amorphous Be0.6Hf0.4O1.4 on Ga2AsSb by ML-r²SCAN with hybrid band edges (remark: a learned potential made the glass; this method failed a lab check) => conduction band offset (barrier for electrons) 3.04 eV
Si$_{0.7}$Mg$_{0.3}$O$_{1.7}$ deposited on InAlAs$_2$ by ML-r²SCAN with hybrid band edges (remark: a learned potential made the glass; this method failed a lab check) => conduction band offset (barrier for electrons) 2.84 eV